ML-r2SCAN+rVV10 with HSE06 band edges predicts that TiN(001) on BaO(110) (rock salt structure) has a Schottky barrier to the conduction band of -0.05 eV.
ML-r2SCAN+rVV10 with HSE06 band edges predicts that Tl(0001) on LaInO3(100) (orthorhombic perovskite structure) has a Schottky barrier to the conduction band of 1.33 eV.
ML-r2SCAN+rVV10 with HSE06 band edges gives V(110) bonded to Ti-terminated CaTiO₃(010) a Schottky barrier to the conduction band of 0.25 eV.
ML-r2SCAN+rVV10 with HSE06 band edges predicts that Pt3Sn(111) on YAlO3(001) (orthorhombic perovskite structure) has a Schottky barrier to the conduction band of 4.08 eV.
ML-r2SCAN+rVV10 with HSE06 band edges predicts that Sb(0001) bonded to Sr₂TiO₄(001) has a Schottky barrier to the conduction band of 2.38 eV.
ML-r2SCAN+rVV10 with HSE06 band edges predicts that Sb(0001) bonded to rutile-type TiO₂(110) has a Schottky barrier to the conduction band of 0.61 eV.
ML-r2SCAN+rVV10 with HSE06 band edges gives Li(110) bonded to LaAlO₃(101̄4) a Schottky barrier to the conduction band of 0.63 eV.
ML-r2SCAN+rVV10 with HSE06 band edges gives CuZn(110) bonded to Sr₂TiO₄(001) a Schottky barrier to the conduction band of 0.90 eV.
ML-r2SCAN+rVV10 with HSE06 band edges predicts that Al(001) bonded to Zr-terminated SrZrO₃(101) has a Schottky barrier to the conduction band of 1.32 eV.
ML-r2SCAN+rVV10 with HSE06 band edges predicts that Cu(111) bonded to rutile-type TiO₂(110) has a Schottky barrier to the conduction band of 0.49 eV.
ML-r2SCAN+rVV10 with HSE06 band edges predicts that AgMg(110) bonded to corundum-type Al₂O₃(112̄0) has a Schottky barrier to the conduction band of 2.78 eV.
ML-r2SCAN+rVV10 with HSE06 band edges predicts that TiAl(101) on Mg2SiO4(100) (olivine structure) has a Schottky barrier to the conduction band of 2.63 eV.
ML-r2SCAN+rVV10 with HSE06 band edges predicts that Al(111) bonded to diamond-type C(111) has a Schottky barrier to the conduction band of 3.90 eV.
ML-r2SCAN+rVV10 with HSE06 band edges gives Be(0001) bonded to α-cristobalite-type SiO₂(101) a Schottky barrier to the conduction band of 4.52 eV.
ML-r2SCAN+rVV10 with HSE06 band edges predicts that NiAl(110) on SnO2(110) (rutile structure) has a Schottky barrier to the conduction band of -0.32 eV.
ML-r2SCAN+rVV10 with HSE06 band edges gives Al(001) bonded to Sr-terminated SrZrO₃(010) a Schottky barrier to the conduction band of 0.91 eV.
ML-r2SCAN+rVV10 with HSE06 band edges predicts that Co(0001) bonded to AlN(112̄0) has a Schottky barrier to the conduction band of 2.95 eV.
ML-r2SCAN+rVV10 with HSE06 band edges predicts that Ni(111) bonded to CaTiO₃(001) has a Schottky barrier to the conduction band of 0.29 eV.
ML-r2SCAN+rVV10 with HSE06 band edges gives In(101) bonded to LaScO₃(001) a Schottky barrier to the conduction band of 2.22 eV.
ML-r2SCAN+rVV10 with HSE06 band edges gives Rh(111) bonded to corundum-type In₂O₃(112̄0) a Schottky barrier to the conduction band of -0.15 eV.
ML-r2SCAN+rVV10 with HSE06 band edges predicts that Ni(001) bonded to Ti-terminated CaTiO₃(010) has a Schottky barrier to the conduction band of 0.57 eV.
ML-r2SCAN+rVV10 with HSE06 band edges gives CuPd(110) bonded to YTaO₄(010) a Schottky barrier to the conduction band of 1.47 eV.
ML-r2SCAN+rVV10 with HSE06 band edges predicts that Ag(001) bonded to Si₂N₂O(010) has a Schottky barrier to the conduction band of 4.24 eV.
ML-r2SCAN+rVV10 with HSE06 band edges gives Ti(0001) bonded to SrF₂(110) a Schottky barrier to the conduction band of 2.12 eV.
ML-r2SCAN+rVV10 with HSE06 band edges gives Nb(110) bonded to MgTiO₃(0001) a Schottky barrier to the conduction band of 0.50 eV.
ML-r2SCAN+rVV10 with HSE06 band edges predicts that RuAl(110) bonded to La₂SiO₅(100) has a Schottky barrier to the conduction band of 2.64 eV.
ML-r2SCAN+rVV10 with HSE06 band edges predicts that Bi(0001) bonded to Zr-terminated SrZrO₃(010) has a Schottky barrier to the conduction band of 2.63 eV.
ML-r2SCAN+rVV10 with HSE06 band edges gives Cu(111) on SiO2(110) (rutile structure) a Schottky barrier to the conduction band of 3.35 eV.
ML-r2SCAN+rVV10 with HSE06 band edges gives Al₃Sc(111) bonded to brookite-type TiO₂(110) a Schottky barrier to the conduction band of 0.25 eV.
ML-r2SCAN+rVV10 with HSE06 band edges gives Au(111) bonded to LiF(110) a Schottky barrier to the conduction band of 6.57 eV.
ML-r2SCAN+rVV10 with HSE06 band edges gives K(110) bonded to SrMoO₄(001) a Schottky barrier to the conduction band of 0.26 eV.
ML-r2SCAN+rVV10 with HSE06 band edges predicts that Hf(0001) on YF3(010) (β-YF3 structure) has a Schottky barrier to the conduction band of 3.04 eV.